glassy 39.7B<sub>2</sub>O<sub>3</sub>·52.9ZnO·7.4In<sub>2</sub>O<sub>3</sub> by ML-r2SCAN+rVV10 (remark: a learned potential made the glass) => formation energy per atom (E<sub>form</sub>) -2.17 eV/atom
Hf<sub>5</sub>In<sub>6</sub>Ga<sub>4</sub>Ir<sub>9</sub>Pt<sub>6</sub> (P3m1) by ML-r2SCAN => shear modulus 69 GPa
YGa<sub>26</sub>N<sub>27</sub> (Fm-3m) by ML-r2SCANh => formation energy -0.21 eV/atom
Ni(100) (Fm-3m)/BaSrTi<sub>2</sub>O<sub>6</sub>(110) (I4mm) [perovskite (100)] stack by ML-r2SCAN+rVV10 with HSE06 band edges (remark: this method failed a lab check) => barrier height Φ<sub>Bn</sub> 0.34 eV
Sc<sub>2</sub>Cl<sub>3</sub> (P-31m) by ML-r2SCAN+rVV10 => compression modulus 27.0 GPa
amorphous Hf44Sn32Si14Sr10 oxide by ML-r2SCAN with HSE06's shift (remark: a learned potential made the glass; this method failed a lab check) => estimated Tauc optical gap 4.24 eV
Cd(0001) on top of LiF(110) (rock salt type) by ML-r2SCAN+rVV10 with HSE06 band edges => barrier height Φ<sub>Bn</sub> 5.78 eV
In<sub>0.1875</sub>Ga<sub>0.8125</sub>As<sub>0.6875</sub>Sb<sub>0.3125</sub>/Al<sub>0.75</sub>Ga<sub>0.25</sub>As<sub>0.3125</sub>Sb<sub>0.6875</sub> heterojunction, strained to InP (001) by ML-HSE06 with spin–orbit coupling (remark: this method failed a lab check) => valence-band offset (In<sub>0.1875</sub>Ga<sub>0.8125</sub>As<sub>0.6875</sub>Sb<sub>0.3125</sub> minus Al<sub>0.75</sub>Ga<sub>0.25</sub>As<sub>0.3125</sub>Sb<sub>0.6875</sub>) 0.04 eV
Fr3AlF6 (Pna21), F vacancy by ML-r2SCAN with HSE06 band edges (remark: further charges may be stable) => charge-state transition level (+1/0) referenced to the VBM 6.14 eV
TaIr<sub>3</sub>(100) (Pm-3m) with a BaMoO<sub>4</sub>(101) (I4<sub>1</sub>/a) overlayer by ML-r2SCAN+rVV10 (remark: this method failed a lab check) => W<sub>sep</sub> 1.57 J m⁻²
Hf<sub>24</sub>SbS<sub>16</sub>N<sub>7</sub> (Immm) by ML-r2SCAN+rVV10 => compression modulus 161 GPa
BaCa<sub>24</sub>Mg<sub>3</sub>CuPd<sub>6</sub> (P4mm), (1 1 0)-oriented surface by ML-r2SCAN => work function Φ 2.79 eV
Si(100) (Fd-3m)/Rh<sub>2</sub>O<sub>3</sub>(100) (Pbcn) interface by ML-r2SCAN+rVV10 with HSE06 band edges => valence-band offset (Si minus Rh<sub>2</sub>O<sub>3</sub>) 1.15 eV
glassy Ge<sub>30</sub>Si<sub>28</sub>As<sub>33</sub>S<sub>9</sub> by ML-r2SCAN with HSE06's shift (remark: a learned potential made the glass; this method failed a lab check) => estimated Tauc optical gap 0.83 eV
Sr<sub>2</sub>CuFe<sub>3</sub> (Fmmm) by ML-r2SCAN => compression modulus 48.5 GPa
CrMn<sub>2</sub>GeN (P4/mmm) by ML-r2SCAN => compression modulus 113 GPa